## Mg-Ni-Ga compound MgNi4Ga3 in R-3m
ML-DFT-r2SCAN results
single-crystal elastic constant C13: 84 GPa

## Zr4In3Si (zirconium indium silicide) in Pmm2
ML-DFT-r2SCAN results
plasma frequency along the direction where it is lowest: 2.06 eV

## HfMg4Ge5 (hafnium magnesium germanide) in P4/mmm
ML-DFT-r2SCAN results
negative of the ratio of the real to the imaginary part of the permittivity at 633 nm: 1.28

## MgSbTe in P213
ML-DFT-r2SCAN results
pressure derivative of the band gap: -9 meV/GPa

## HfZrGa6 in I4mm
ML-DFT-PBEsol results
volume per atom: 16.6 Å³/atom

## melt-quenched amorphous Ge0.21Se0.06S0.73
ML-r2SCAN+rVV10 results
remark: a learned potential made the glass
CN_avg: 2.4

## Y-Zn-Ga compound Y6Zn13Ga14 in Aem2
ML-DFT-r2SCAN results
density of states at the Fermi energy: 0.242 per eV per atom

## Ni2CoGa in P4/mmm
ML-DFT-r2SCAN results
single-crystal elastic constant C33: 252 GPa

## Er-Zr-V-Os compound Er2ZrV5Os in P-42m
ML-DFT-r2SCAN results
volume-normalised absorption cross-section of a small spherical particle in water over 400–700 nm: 12.8 μm²/μm³

## TiHfAs (titanium hafnium arsenide) in P-62m
ML-DFT-r2SCAN results
single-crystal elastic constant C33: 220 GPa

## Y7Cu2P3Se2S3 in P3m1
ML-DFT-r2SCAN results
mean interband ε″ (800–2500 nm): 13.1

## La-Ag-Al compound LaAgAl in P-62m
ML-DFT-r2SCAN results
density of states at the Fermi energy: 0.637 per eV per atom